A fitted model's guesses for possibly hypothetical materials (not calculations)

When AlO(NO3) (P2/c) is calculated with ML-r²SCAN, the static permittivity is 4.33.